Estimated by a model fitted to DFT

ML-predicted r²SCAN+rVV10 predicts that Fd-3m HfMo2(110) on R-3m B6O(01-12) (remark: this method failed a lab check: work of separation) has a work per unit area to separate the interface into two free surfaces of 4.21 J/m2.
ML-predicted r²SCAN+rVV10 gives TaN(101̄0) [P6̄m2] on CuBr(110) [F4̄3m] (remark: this method failed a lab check: work of separation) a work per unit area to separate the interface into two free surfaces of 0.52 J/m2.
ML-predicted r²SCAN+rVV10 gives TiTe₂(0001) [P3̄m1] on Ca₄As₂O(001) [I4/mmm] (remark: this method failed a lab check: work of separation) a work per unit area to separate the interface into two free surfaces of 0.55 J/m2.
ML-predicted r²SCAN+rVV10 gives CuS(0001) [P6₃/mmc] on NbSi₂(0001) [P6₂22] a work per unit area to separate the interface into two free surfaces of 2.13 J/m2.
ML-predicted r²SCAN+rVV10 predicts that LaS(100) [Fm3̄m] on PdAs₂(110) [Pa3̄] has a work per unit area to separate the interface into two free surfaces of 1.66 J/m2.
ML-predicted r²SCAN+rVV10 gives P42/nmc Nb4O5(100) on R-3m NaErS2(10-14) (remark: this method failed a lab check: work of separation) a work per unit area to separate the interface into two free surfaces of 1.61 J/m2.
ML-predicted r²SCAN+rVV10 predicts that the Pt(111)/SiC(110) (zinc blende type) interface (remark: this method failed its lab check) has a reversible work per unit area to separate the interface into two free surfaces of 4.16 J/m2.
ML-predicted r²SCAN+rVV10 predicts that PtSe₂(0001) [P3̄m1] on SrZnO₂(101) [Pnma] (remark: this method failed a lab check: work of separation) has a work per unit area to separate the interface into two free surfaces of 0.54 J/m2.
ML-predicted r²SCAN+rVV10 predicts that BaGeF₆(011̄2) [R3̄m] on Si₂CN₄(100) [Aea2] has a work per unit area to separate the interface into two free surfaces of 0.68 J/m2.
ML-predicted r²SCAN+rVV10 predicts that TbZn(110) [Pm3̄m] on YRh₂(110) [Fd3̄m] has a work per unit area to separate the interface into two free surfaces of 3.32 J/m2.
ML-predicted r²SCAN+rVV10 gives Pm-3m Cu3Au(100) on Cmcm HfSi2(010) a work per unit area to separate the interface into two free surfaces of 4.34 J/m2.
ML-predicted r²SCAN+rVV10 predicts that TiAl(101) [P4/mmm] on Ni₂B(101) [I4/mcm] has a work per unit area to separate the interface into two free surfaces of 4.51 J/m2.
ML-predicted r²SCAN+rVV10 gives YSi(010) [Cmcm] on LiPd(101̄0) [P6̄m2] a work per unit area to separate the interface into two free surfaces of 3.09 J/m2.
ML-predicted r²SCAN+rVV10 gives Bi₂In₄S₉(100) [P2₁/m] on Sb₂Se₃(101) [Pnma] a work per unit area to separate the interface into two free surfaces of 0.28 J/m2.
ML-predicted r²SCAN+rVV10 gives Mo(100) [Im3̄m] on LaSe(100) [Fm3̄m] a work per unit area to separate the interface into two free surfaces of 2.19 J/m2.
ML-predicted r²SCAN+rVV10 gives V₂B₃(111) [Cmcm] on InTe(100) [Fm3̄m] a work per unit area to separate the interface into two free surfaces of 1.39 J/m2.
ML-predicted r²SCAN+rVV10 predicts that YPt₃(110) [Pm3̄m] on PtSi(101) [Pnma] has a work per unit area to separate the interface into two free surfaces of 3.58 J/m2.
ML-predicted r²SCAN+rVV10 predicts that SrNbO₃(010) [Pnma] on SrHg(110) [Pm3̄m] has a work per unit area to separate the interface into two free surfaces of 1.15 J/m2.
ML-predicted r²SCAN+rVV10 predicts that W₅Si₃(100) [I4/mcm] on SrCaSn(100) [Pnma] (remark: this method failed a lab check: work of separation) has a work per unit area to separate the interface into two free surfaces of 2.02 J/m2.
ML-predicted r²SCAN+rVV10 gives R-3m CdCl2(0001) on Pc Ag2ZnSiS4(010) a work per unit area to separate the interface into two free surfaces of 0.25 J/m2.
ML-predicted r²SCAN+rVV10 gives P63mc AlN(11-20) on R-3m Sr3V2O8(0001) a work per unit area to separate the interface into two free surfaces of 1.18 J/m2.
ML-predicted r²SCAN+rVV10 gives P63/mmc Sr(10-11) on Fm-3m SrCl2(110) (remark: this method failed a lab check: work of separation) a work per unit area to separate the interface into two free surfaces of 0.43 J/m2.
ML-predicted r²SCAN+rVV10 predicts that P63/mmc Mg3BN3(10-10) on P-3m1 MgI2(0001) has a work per unit area to separate the interface into two free surfaces of 0.25 J/m2.
ML-predicted r²SCAN+rVV10 gives TaSi₂(101̄0) [P6₄22] on NbGa₃(101) [I4/mmm] a work per unit area to separate the interface into two free surfaces of 3.19 J/m2.